Values estimated by a neural network for known or invented materials

BaBe3O4 in P-62c by ML-DFT (r2SCAN) -> effective longitudinal optical phonon frequency 65.0 meV
B3NO6 in P1 by ML-DFT (r2SCAN) -> atomization energy per atom 5.91 eV atom⁻¹